Estimates, from a fitted model

For each compound: ML-estimated linear thermal expansion coefficient [10⁻⁶/K]; ML-estimated volume per atom [Å³/atom]; ML-estimated formation energy [eV per atom]
Fe0.75Cu0.25Si2.33 is 9.4 13.08 -0.27
TbYGe is 11.1 25.6 -0.8
NiSi(BO3)2 is 8.3 8.48 -2.5
Fe2(HfN2)3 is 7.2 11.44 -1.2
Pd3Te2Se2 [C2/m] is 12.9 21.1 -0.36
NbFe0.25Mn0.75Sb is 10.4 18.53 -0.30
KCr(SiO3)2 is 9.5 11.90 -2.8
Lu(CoGe)6 is 11.1 13.51 -0.35
In2Te3O12 [P2_1/c, No. 14] is 7.7 12.18 -1.3
MnS0.8O1.2 is 11.6 14.76 -1.5
Ti2NSe is 11.0 13.27 -1.5
Li0.16Mg0.84 is 28.3 22.6 -0.03
MnAgSb is 17.2 21.4 -0.08
FeRe is 7.5 12.84 -0.01
Er5Si14Rh4 is 10.8 16.68 -0.77
Y4Sc2SiAs2O8 is 10.1 14.87 -3.2
Re3Si7 is 8.4 12.87 -0.27
Rh0.05Pd0.95 is 12.0 14.83 0.01
Hf2SeB is 8.0 16.58 -1.2
Na0.99Fe0.89Ni0.11O2 is 11.1 11.87 -1.8
LaGeO3F is 9.2 13.85 -3.1
SiPb2O [P6_3/mmc, No. 194] is 17.8 22.0 -0.56